Estimates for ideal, clean interfaces

Calculations on tetragonal zinc fluoride (110) with a monoclinic magnesium metavanadate (001) overlayer with ML-estimated r²SCAN+rVV10 yield a work of separation W_sep of 0.49 J m⁻².